{"formula": "chalcopyrite AgGaTe2", "case": "Te_{i}", "xc": "ML-hybrid DFT (HSE06)", "remark": "further charges may be stable", "acceptor level (-/0) above Ev [eV]": 1.2}